# Properties predicted by machine learning for possibly hypothetical materials (not calculations)

[ML-DFT-r2SCAN] YCoSn2 [P4/nmm]: mean phonon frequency = 134 cm-1
[ML-DFT-r2SCAN] VW₅Ru₂ [P-4m2, #115]: transverse sound speed = 2.9 km/s